# Learned estimates of DFT results for possibly hypothetical materials

According to ML-r²SCAN, yttrium lanthanum iridium boride (YLa2IrB) (#164) has an imaginary dielectric function ε_2 (interband only) at 1.5 eV of 18.
According to ML-r²SCAN, Sc6Ru7Zn16 (Fm-3m) has an imaginary dielectric function ε_2 (interband only) at 1.5 eV of 29.
At the ML-r²SCAN level, indium nickel carbide (In2Ni9C8) (#12) shows an imaginary dielectric function ε_2 (interband only) at 1.5 eV of 21.
At the ML-r²SCAN level, YErCu3NiSb4 (#115) shows an imaginary dielectric function ε_2 (interband only) at 1.5 eV of 19.
According to ML-r²SCAN, Y2Mg3Si (R-3m) has an imaginary dielectric function ε_2 (interband only) at 1.5 eV of 21.
According to ML-r2SCAN+rVV10, bismuth manganese telluride (BiMn3Te2) (#139) has an imaginary dielectric function ε_2 (interband only) at 1.5 eV of 10.
According to ML-r²SCAN, Hf2FeB4 (Imm2) has an imaginary dielectric function ε_2 (interband only) at 1.5 eV of 23.
At the ML-r²SCAN level, Ba4Sr2Ge9Sb3 (#187) shows an imaginary dielectric function ε_2 (interband only) at 1.5 eV of 12.